Surrogate-model predictions.

| formula | symmetry | method | refractive index n (λ → ∞) |
|---|---|---|---|
| Ba(BiF4)2 | C2/m | ML-r2SCAN shifted to the HSE06 gap | 1.8 |
| monoclinic Sr2Pt3S8 | C2/m, No. 12 | ML-r2SCAN shifted to the HSE06 gap | 2.8 |
| tetragonal CsRbHgSe2 | I-4m2, No. 119 | ML-r2SCAN+rVV10 shifted to the HSE06 gap | 2.3 |
| cubic NaMg3InTe5 | P2_13, No. 198 | ML-r2SCAN shifted to the HSE06 gap | 2.4 |
| C8H8N6GaBr2 | P21/c | ML-r2SCAN+rVV10 shifted to the HSE06 gap | 1.8 |
| Ca3NiH8O8 | C2 | ML-r2SCAN shifted to the HSE06 gap | 1.7 |
| monoclinic C2H6ICuAs7 | P2_1/c, No. 14 | ML-r2SCAN+rVV10 shifted to the HSE06 gap | 2.6 |
| tetragonal LuBi2O4Cl | P4/mmm, No. 123 | ML-r2SCAN shifted to the HSE06 gap | 2.2 |